Estimates for ideal, clean interfaces

[ML-predicted r²SCAN+rVV10] Ga (001) with a ZrTe (10-11) overlayer: interface separation energy = 1.87 J/m^2
[ML-predicted r²SCAN+rVV10] HoMg (110) with a V3Si (110) overlayer: interface separation energy = 3.07 J/m^2